Estimates for ideal, clean interfaces

bcc Cs(110)/orthorhombic Ir₂Si(010); surrogate r²SCAN+rVV10; interfacial work of separation: 1.29 J m-2
Al(111) on top of AlF₃(101̄0) (rhombohedral trifluoride structure); surrogate r²SCAN+rVV10 (remark: this method failed a lab check: a work of adhesion's change between two substrates); interfacial work of separation: 0.29 J m-2
P-43m Cu3TaS4(100) on I-42m Cu2HgGeS4(001); surrogate r²SCAN+rVV10; interfacial work of separation: 0.96 J m-2
cubic BaF₂(111)/antifluorite Li₂O(111); surrogate r²SCAN+rVV10; interfacial work of separation: 0.33 J m-2
cubic Si(100)/orthorhombic AlO₂H(100); surrogate r²SCAN+rVV10; interfacial work of separation: 0.71 J m-2
orthorhombic FeAl₃Si₂(001)/half-Heusler VFeSb(100); surrogate r²SCAN+rVV10 (remark: this method failed a lab check: work of separation); interfacial work of separation: 3.38 J m-2
fcc Rh(111)/trigonal Ta₂C(011̄1); surrogate r²SCAN+rVV10; interfacial work of separation: 5.03 J m-2
Fm-3m ZrB12(110) on I4/mmm Ca2ZnN2(001); surrogate r²SCAN+rVV10 (remark: this method failed a lab check: work of separation); interfacial work of separation: 2.32 J m-2